Machine-learning estimates, not calculations

{"formula": "silicon", "case": "complex of boron at a silicon site and a K_i interstitial", "xc": "ML-HSE06", "pair binding energy for a Fermi level at the conduction band's bottom [eV]": 0.35}
{"formula": "rhombohedral LaAlO3", "sg": "R-3c", "case": "Ba in place of one La atom next to a Si_Al substitution", "xc": "ML-estimated HSE06", "energy gain upon Ba_La(-1) + Si_Al(+1) → Ba_La–Si_Al(0) [eV]": 0.18}
{"formula": "monoclinic HfO2", "case": "C at a site normally held by Hf immediately neighbouring the H_i defect", "xc": "ML-predicted HSE06", "remark": "shallow levels aren't counted", "transition level above valence band (+3/+2) [eV]": 0.23}
{"formula": "monoclinic ZrO2", "case": "Sn_Zr-Ni_i complex", "xc": "surrogate HSE06", "binding energy of the +2 complex [eV]": 0.26}
{"formula": "2H-MoS2", "case": "single Cu interstitial and Be occupying one Mo site on neighbouring sites", "xc": "estimated HSE06", "complex binding energy, Be_Mo(-3) + Cu_i(+1) → Be_Mo–Cu_i(-2) [eV]": 1.97}
{"formula": "wurtzite GaN", "case": "F atom at an interstitial site beside substitutional As on the Ga sublattice", "xc": "ML-HSE06", "binding energy of the complex formed via As_Ga(0) + F_i(-1) → As_Ga–F_i(-1) [eV]": 0.51}
{"formula": "zinc-blende GaAs", "case": "complex of Ca in place of one Ga atom and an extra, interstitial F atom", "xc": "surrogate HSE06", "remark": "shallow levels aren't counted", "transition level below conduction band (0/-2) [eV]": 0.83}
{"formula": "diamond", "case": "Si_C substitution next to a F_i interstitial", "xc": "ML-HSE06", "energy gain upon Si_C(0) + F_i(-1) + h⁺ → Si_C–F_i(0) [eV]": 0.55}